# Machine-learning estimates

## Al₈C₃N₄ (space group P31m)
ML-r²SCAN results
ρ × λ (best axis): 50.2 ×10⁻¹⁶ Ω m²

## Ca2Al2Sn2O (space group I4/mmm)
ML-r²SCAN results
ρ × λ (best axis): 67.1 ×10⁻¹⁶ Ω m²

## Zr4NbVFe6 (space group Cmmm)
ML-r²SCAN results
ρ × λ (best axis): 11.2 ×10⁻¹⁶ Ω m²

## Sc₂GeS (space group I4₁md)
ML-r²SCAN results
ρ × λ (best axis): 41.1 ×10⁻¹⁶ Ω m²

## Zr₂GaAl₃ intermetallic (space group P6₃/mmc)
ML-r²SCAN results
ρ × λ (best axis): 31.7 ×10⁻¹⁶ Ω m²

## La2Mn6Al4Fe3Cu6 (space group Pmm2)
ML-r²SCAN results
ρ × λ (best axis): 19.7 ×10⁻¹⁶ Ω m²

## Ba3Cd3Ir2Rh (space group Pnma)
ML-r²SCAN results
ρ × λ (best axis): 23.0 ×10⁻¹⁶ Ω m²

## niobium copper germanide (Nb₂CuGe) (space group P2₁/m)
ML-r²SCAN results
ρ × λ (best axis): 10.6 ×10⁻¹⁶ Ω m²

## yttrium beryllium silicide (YBeSi) (space group I4₁md)
ML-r²SCAN results
ρ × λ (best axis): 14.4 ×10⁻¹⁶ Ω m²

## V4Fe5Al (space group P4/mmm)
ML-r²SCAN results
ρ × λ (best axis): 10.2 ×10⁻¹⁶ Ω m²

## Cr₃Zn₄Al₂ intermetallic (space group C2/m)
ML-r²SCAN results
ρ × λ (best axis): 18.5 ×10⁻¹⁶ Ω m²

## lead strontium fluoride (PbSrF) (space group P4/nmm)
ML-r2SCAN+rVV10 results
ρ × λ (best axis): 15.0 ×10⁻¹⁶ Ω m²

## BaSn₂In intermetallic (space group Cm)
ML-r²SCAN results
ρ × λ (best axis): 25.6 ×10⁻¹⁶ Ω m²

## Ag₃Zn₃In intermetallic (space group I4mm)
ML-r²SCAN results
ρ × λ (best axis): 10.2 ×10⁻¹⁶ Ω m²

## LaZn6Cu3IrAu3 (space group P1)
ML-r²SCAN results
ρ × λ (best axis): 13.1 ×10⁻¹⁶ Ω m²

## strontium copper oxide (Sr₃Cu₂O₇) (space group I4/mmm)
ML-r²SCAN results
ρ × λ (best axis): 14.3 ×10⁻¹⁶ Ω m²

## indium tin antimonide (In₄Sn₂Sb) (space group P6̄2m)
ML-r²SCAN results
ρ × λ (best axis): 12.5 ×10⁻¹⁶ Ω m²

## nickel palladium selenide (NiPdSe₄) (space group P2/m)
ML-r2SCAN+rVV10 results
ρ × λ (best axis): 15.3 ×10⁻¹⁶ Ω m²

## La₂RuSn intermetallic (space group P2₁/m)
ML-r²SCAN results
ρ × λ (best axis): 25.2 ×10⁻¹⁶ Ω m²

## MgMo₄Ir₅ intermetallic (space group P4/mmm)
ML-r²SCAN results
ρ × λ (best axis): 7.0 ×10⁻¹⁶ Ω m²

## zirconium niobium aluminum germanide (Zr₉Nb₃Al₁₆Ge₈) (space group P1)
ML-r²SCAN results
ρ × λ (best axis): 25.3 ×10⁻¹⁶ Ω m²

## Sc₁₆SbP₇S₁₀ (space group Ima2)
ML-r²SCAN results
ρ × λ (best axis): 17.3 ×10⁻¹⁶ Ω m²

## europium nickel boride (EuNi₁₂B₆) (space group R3̄m)
ML-r²SCAN results
ρ × λ (best axis): 15.7 ×10⁻¹⁶ Ω m²

## CeMgGa₆Pd₂ intermetallic (space group P6₃mc)
ML-r²SCAN results
ρ × λ (best axis): 18.7 ×10⁻¹⁶ Ω m²